A fitted model's guesses (not first-principles results):

When PS (R3m) is calculated with ML-r2SCAN+rVV10 and r2SCAN, the highest longitudinal-optic (LO) polar mode frequency is 534 cm-1.
We ran ML-r2SCAN on LaSiAs2Cl (P21/m) and found that its highest longitudinal-optic (LO) polar mode frequency is 461 cm-1.
We ran ML-r2SCAN and r2SCAN+rVV10 on BaP4Po2 (Pnma) and found that its highest longitudinal-optic (LO) polar mode frequency is 445 cm-1.
We ran ML-r2SCAN on Sc6TeO12 (R-3) and found that its highest longitudinal-optic (LO) polar mode frequency is 777 cm-1.
When Ag2AsPS4 (P1) is calculated with ML-r2SCAN and r2SCAN+rVV10, the highest longitudinal-optic (LO) polar mode frequency is 492 cm-1.
We ran ML-r2SCAN and r2SCAN+rVV10 on Sn3(P2O7)2 (C2/m) and found that its highest longitudinal-optic (LO) polar mode frequency is 1280 cm-1.
We ran ML-r2SCAN and r2SCAN+rVV10 on BeBa2Te3 (P-3m1) and found that its highest longitudinal-optic (LO) polar mode frequency is 437 cm-1.
When CuGeON (Pmc21) is calculated with ML-r2SCAN, the highest longitudinal-optic (LO) polar mode frequency is 939 cm-1.
When AgHfSi2O6 (C2/c) is calculated with ML-r2SCAN+U and HSE06, the highest longitudinal-optic (LO) polar mode frequency is 1156 cm-1.
When Cs3NbSe4 (Pnma) is calculated with ML-r2SCAN+rVV10 and r2SCAN, the highest longitudinal-optic (LO) polar mode frequency is 335 cm-1.
We ran ML-r2SCAN and r2SCAN+rVV10 on Zn3SSe2 (Pca21) and found that its highest longitudinal-optic (LO) polar mode frequency is 327 cm-1.
When Sr3TeS2 (P-3m1) is calculated with ML-r2SCAN+rVV10 and r2SCAN, the highest longitudinal-optic (LO) polar mode frequency is 265 cm-1.
When Ag2Ge(SO4)2 (P-1) is calculated with ML-r2SCAN, the highest longitudinal-optic (LO) polar mode frequency is 1234 cm-1.
When BrO2 (P63) is calculated with ML-r2SCAN+rVV10 and r2SCAN, the highest longitudinal-optic (LO) polar mode frequency is 887 cm-1.
We ran ML-r2SCAN and r2SCAN+rVV10 on NaCsS (P4/nmm) and found that its highest longitudinal-optic (LO) polar mode frequency is 268 cm-1.
When Pd2Bi2O7 (Fd-3m) is calculated with ML-r2SCAN, the highest longitudinal-optic (LO) polar mode frequency is 604 cm-1.